Predictions of a model fitted to DFT for materials that may not exist:

compound & symmetry & method & remark & result \\
\hline
amorphous Si84Sc16 oxide & - & ML-HSE06 & a learned potential made the glass & predicted band gap including tail states 5.86 eV \\
Y3B3Co & P-3m1 & ML-r2SCAN & - & bulk modulus K 86 GPa \\
Sb₂Te₃(0001) [R-3m]/WB₂(0001) [P6₃/mmc] junction, coincidence cell 2 & - & ML-r²SCAN+rVV10 & this method failed a lab check & interfacial work of separation 2.18 J/m^2 \\
a-Y–Hf–Si–Al–O–N (30.1 at.% Y, 5.6 at.% Hf, 4.7 at.% Si, 2.6 at.% Al, 31.3 at.% O and 25.6 at.% N) & - & ML-r²SCAN with HSE06's shift & a learned potential made the glass; this method failed a lab check & predicted Tauc gap 3.46 eV \\